ML estimates for known or invented materials (not first-principles results):

Task: estimate the ML-r²SCAN result for the (10-13) surface of Ga3TlS2 (space group P-3m1).
Answer: surface energy γ 0.23 J m⁻²

Task: estimate the ML-r2SCAN+rVV10 result for amorphous Pb87Ge7Ta6 oxide (remark: a learned potential made the glass).
Answer: energy of formation from the elements -1.47 eV/atom

Q: What does ML-r2SCAN with HSE06 band edges give for PtGe2/InGaP2(110) (remark: this method failed a lab check)?
A: The n-type barrier height is 1.03 eV.

Q: What does ML-r²SCAN give for LaCuZrN2 (space group P21/m)?
A: The predicted VBM–CBM gap is 0.00 eV.

Task: estimate the ML model of a dielectric-dependent hybrid+SOC result for KNbO3/SrZr0.25Sn0.75O3 on NdScO3(001) (remark: this method failed a lab check).
Answer: valence band offset of KNbO3 with respect to SrZr0.25Sn0.75O3 0.73 eV

Task: estimate the ML-r2SCAN+rVV10 result for Cu3Au(111) on top of Ti-ended Ti5Si3(0001) (remark: this method failed a lab check).
Answer: interfacial cleavage energy 3.11 J m⁻²

Q: What does ML-r²SCAN give for tetragonal Ag-Zn compound Ag5Zn (space group P4/mmm)?
A: The unscreened plasma frequency is 8.51 eV.

Q: What does ML-r²SCAN give for Yb3Ge5/CdZnTe2(110)?
A: The interfacial energy is 0.04 J m⁻².

Task: estimate the ML-r2SCAN+rVV10 result for rhombohedral Y2Cr4Cu3Te4As7 (space group R-3).
Answer: formation energy per atom -0.51 eV/atom

Task: estimate the ML-r²SCAN result for trigonal Y3TiN2P2 (space group P3m1).
Answer: unscreened plasma frequency 2.65 eV

Q: What does an ML model of the study of adsorption in HSE06 (starting from r2SCAN's structures) give for the (012) face of orthorhombic SbAs7Pd2Pt2 (space group P2221)?
A: The DFT-HSE06 adsorption energy of atomic hydrogen is -0.41 eV.

Q: What does ML-HSE give for a carbon atom occupying a phosphorus lattice site in monoclinic Sr2GaSiP (space group P21/m) (remark: further charges may be stable)?
A: The E(0/-1) - E_VBM is 0.24 eV.